Surrogate-model predictions

Compound  Space group  Case  Method  Result
diamond cubic Si  Fd-3m  O_Si-Fe_i pair  estimated HSE06  binding energy (positive if they attract) (Fermi level at the valence band's top) 0.44 eV
baddeleyite-type HfO2  -  Te substituting for O and one Ni atom in an interstitial position on neighbouring sites  estimated HSE06  complex binding energy with E_F at the conduction band's bottom 0.76 eV
alpha-GaN  -  Sr on Ga's site next to interstitial O  ML-estimated HSE06  binding energy for Sr_Ga(0) + O_i(+1) → Sr_Ga–O_i(+1) 1.17 eV
4H-SiC  -  complex of C at an interstitial site and the Sb-on-C substitution at nearest-neighbour separation  estimated HSE06  binding energy of the pair in charge state +3 -0.47 eV
monoclinic ZrO2  -  nearest-neighbor pair of a Cl atom at an interstitial site and a C_O substitution  estimated HSE06  reaction energy gain for C_O(-2) + Cl_i(-1) → C_O–Cl_i(-3) -0.01 eV